Compound; Space group; Functional; Shear modulus [GPa]
MoPd5; Cmmm, No. 65; ML-DFT-r2SCAN; 78
KHf6GaC2O10; I-4, No. 82; ML-r²SCAN+rVV10; 64
Zn3Sb2P4; Pc, No. 7; ML-r²SCAN+rVV10; 37.0
Na2BaCoV2O8; P-3, No. 147; ML-r²SCAN+U; 36.8
Si2PtSe3F10; Cm, No. 8; ML-r²SCAN+rVV10; 11.4
Cd3TeS2; Cc, No. 9; ML-DFT-r2SCAN; 16.0
Mg6ZnFe4O11; Cmmm, No. 65; ML-r²SCAN+U+rVV10; 98
Nd2PdPb; P2_1/m, No. 11; ML-DFT-r2SCAN; 25.6
Zr4NbC5; R-3m; ML-DFT-r2SCAN; 185
Ir3Pd5AuPb; C2/m, No. 12; ML-DFT-r2SCAN; 57
SrCuIn; C2/m, No. 12; ML-DFT-r2SCAN; 19.1
F4O3P2; Fdd2, No. 43; ML-DFT-r2SCAN; 7.6